ML estimates for possibly hypothetical materials (not first-principles results):

Calculations on MoPt₃P₅ in C2, no. 5 with ML-r²SCAN yield a ρ_calc of 9.9 g/cm^3.

Calculations on Ba2TiSrO6 in C2/c with ML-r²SCAN+U yield a ρ_calc of 5.31 g/cm^3.

With ML-r²SCAN, we obtain for ZrIn₂Ni₈Sb₃ in P4mm, no. 99 a ρ_calc of 8.64 g/cm^3.

With ML-r²SCAN+rVV10, we obtain for Ba7EuO8F8 in P21/c a ρ_calc of 5.57 g/cm^3.

With ML-r²SCAN+rVV10, we obtain for LuNbO₃ in P2₁, no. 4 a ρ_calc of 8.46 g/cm^3.

Calculations on Nb₅CN₄ in Pmma, no. 51 with ML-r²SCAN yield a ρ_calc of 8.14 g/cm^3.

Calculations on YRh₂Si₂ in P3̄m1, no. 164 with ML-r²SCAN yield a ρ_calc of 6.96 g/cm^3.

With ML-r²SCAN, we obtain for Zn7Au3 in C2/m a ρ_calc of 11.4 g/cm^3.